Surrogate-model predictions

Na2PtO2 (011) [Immm] covered by lanthanum oxide (01-11) [P-3m1] | estimated r2SCAN+rVV10 | interfacial work of separation 0.57 J m⁻²
P6/mmm BaAg5(0001) on Fd-3m Si(111) | estimated r2SCAN+rVV10 (remark: this method failed a lab check: work of separation) | interfacial work of separation 2.21 J m⁻²